# Neural-network predictions for real and hypothetical materials

ML-r²SCAN+rVV10 with HSE06 band edges run on trigonal Ag2F(10-10) contact to pyrochlore La2Zr2O7(110) (remark: this method failed a lab check) finished: φBp = 2.53 eV
ML-r²SCAN+rVV10 with HSE06 band edges run on P63/mmc Ti(0001) on P21/c Ba2Bi2O5(100) (remark: this method failed a lab check) finished: φBp = 2.02 eV
ML-r²SCAN+rVV10 with HSE06 band edges run on cubic LaMg(100) contact to trirutile ZnSb2O6(100) (remark: this method failed a lab check) finished: φBp = 3.41 eV
ML-r²SCAN+rVV10 with HSE06 band edges run on cubic ScPt3(110) contact to tetragonal ScPO4(110) (remark: this method failed a lab check) finished: φBp = 4.60 eV
ML-r²SCAN+rVV10 with HSE06 band edges run on hexagonal TaB2(0001) contact to cubic K2PdCl6(111) (remark: this method failed a lab check) finished: φBp = 1.89 eV
ML-r²SCAN+rVV10 with HSE06 band edges run on hexagonal AlB2(10-12) contact to rhombohedral GeTe(11-20) (remark: this method failed a lab check) finished: φBp = 0.08 eV
ML-r²SCAN+rVV10 with HSE06 band edges run on Im-3m Nb(100) on P21/m ZrSe3(001) (remark: this method failed a lab check) finished: φBp = 0.91 eV
ML-r²SCAN+rVV10 with HSE06 band edges run on P4132 Mo3Al2C(110) on F-43m GaSb(110) (remark: this method failed a lab check) finished: φBp = 0.17 eV
ML-r²SCAN+rVV10 with HSE06 band edges run on P63/mmc Re(0001) on P-3m1 La2O3(0001) (remark: this method failed a lab check) finished: φBp = 3.54 eV
ML-r²SCAN+rVV10 with HSE06 band edges run on fcc Al(100) contact to cubic BaSnO3(110), coincidence cell 3 (remark: this method failed a lab check) finished: φBp = 3.28 eV
ML-r²SCAN+rVV10 with HSE06 band edges run on NaCl-type ThGe(100) contact to α-BaCu2S2(101) (remark: this method failed a lab check) finished: φBp = 1.02 eV
ML-r²SCAN+rVV10 with HSE06 band edges run on cubic LaPd3(111) contact to cubic ZnSe(110) (remark: this method failed a lab check) finished: φBp = 1.42 eV
ML-r²SCAN+rVV10 with HSE06 band edges run on P-3m1 TiTe2(0001) on F-43m YPtSb(110) (remark: this method failed a lab check) finished: φBp = -0.20 eV
ML-r²SCAN+rVV10 with HSE06 band edges run on Fm-3m Pt(111) on Fm-3m MgO(100) (remark: this method failed a lab check) finished: φBp = 2.44 eV
ML-r²SCAN+rVV10 with HSE06 band edges run on cubic FeCo(110) contact to spinel ZnRh2O4(100) (remark: this method failed a lab check) finished: φBp = 1.22 eV
ML-r²SCAN+rVV10 with HSE06 band edges run on hexagonal Ti2GaC(0001) contact to α-Cr2O3(0001) (remark: this method failed a lab check) finished: φBp = 3.48 eV
ML-r²SCAN+rVV10 with HSE06 band edges run on cubic HoTe(100) contact to orthorhombic KAuO2(011), coincidence cell 2 (remark: this method failed a lab check; 4f levels left out) finished: φBp = 2.09 eV
ML-r²SCAN+rVV10 with HSE06 band edges run on β-WP2(010) contact to cubic ZnS(110) (remark: this method failed a lab check) finished: φBp = 1.92 eV
ML-r²SCAN+rVV10 with HSE06 band edges run on Im-3m V(100) on I4/mmm Ca4Sb2O(001) (remark: this method failed a lab check) finished: φBp = 1.32 eV
ML-r²SCAN+rVV10 with HSE06 band edges run on fcc Pt(110) contact to trigonal BaMg2P2(0001) (remark: this method failed a lab check) finished: φBp = 1.20 eV
ML-r²SCAN+rVV10 with HSE06 band edges run on cubic LuPd(110) contact to hexagonal InGaO3(0001) (remark: this method failed a lab check) finished: φBp = 3.64 eV
ML-r²SCAN+rVV10 with HSE06 band edges run on hexagonal La(0001) contact to orthorhombic Rb2Se3(110) (remark: this method failed a lab check) finished: φBp = 1.02 eV
ML-r²SCAN+rVV10 with HSE06 band edges run on Pm-3m CuAu3(110) on Fmmm Rb2P3(011) (remark: this method failed a lab check) finished: φBp = 0.59 eV
ML-r²SCAN+rVV10 with HSE06 band edges run on P4/mmm CuAu(101) on P63mc AlN(11-20) (remark: this method failed a lab check) finished: φBp = 2.64 eV